Estimates for ideal, clean interfaces

surrogate r2SCAN+rVV10 predicts that the ScRh3(111) [Pm-3m]/Ti3Al(0001) [P6_3/mmc] interface has a work of separation of 5.36 J/m2. surrogate r2SCAN+rVV10 predicts that the Ta2C(0001) [P-3m1]/GaP(100) [F-43m] interface (remark: this method failed a lab check: work of separation) has a work of separation of 3.45 J/m2. surrogate r2SCAN+rVV10 gives P63/mmc Tc(10-10) on Fm-3m LiI(110) (remark: this method failed a lab check: work of separation) a work of separation of 0.77 J/m2. surrogate r2SCAN+rVV10 predicts that the Nb(110) [Im-3m]/NbAs(001) [I4_1md] interface has a work of separation of 4.78 J/m2. surrogate r2SCAN+rVV10 gives the V3B4(001) [Immm]/Ca(100) [Fm-3m] interface a work of separation of 1.69 J/m2. surrogate r2SCAN+rVV10 predicts that I4/mmm Ba2PbO4(001) on P213 FeSi(100) has a work of separation of 2.41 J/m2. surrogate r2SCAN+rVV10 gives the ZrRh3(111) [Pm-3m]/Pd(111) [Fm-3m] interface a work of separation of 4.63 J/m2. surrogate r2SCAN+rVV10 predicts that the MoTe2(001) [P2_1/m]/Bi2Ru2O7(111) [Fd-3m] interface has a work of separation of 0.98 J/m2. surrogate r2SCAN+rVV10 gives the Si(100) [Fd-3m]/CdS(100) [F-43m] interface a work of separation of 1.88 J/m2. surrogate r2SCAN+rVV10 gives La(111) in contact with tetragonal zirconia-type ZrO2(001) (remark: this method failed a lab check: a work of adhesion's change between two substrates) a work of separation of 1.8 J/m2. surrogate r2SCAN+rVV10 predicts that the BaHCl(001) [P4/nmm]/Ge(100) [Fd-3m] interface has a work of separation of 0.37 J/m2. surrogate r2SCAN+rVV10 predicts that the Mo(100) [Im-3m]/SrGa4(112) [I4/mmm] interface has a work of separation of 3.44 J/m2. surrogate r2SCAN+rVV10 gives the TiCoSb(110) [F-43m]/La2SiO5(10-1) [P2_1/c] interface a work of separation of 1.48 J/m2. surrogate r2SCAN+rVV10 gives Al3Sc(111) in contact with LaAlO3(10−10) (remark: this method failed a lab check: a work of adhesion's change between two substrates) a work of separation of 1.29 J/m2. surrogate r2SCAN+rVV10 predicts that the Po(100) [Pm-3m]/MoSe2(0001) [P6_3/mmc] interface (remark: this method failed a lab check: work of separation) has a work of separation of 0.44 J/m2. surrogate r2SCAN+rVV10 predicts that the IrO2(110) [P4_2/mnm]/PbTe(100) [Fm-3m] interface (remark: this method failed a lab check: work of separation) has a work of separation of 1.32 J/m2.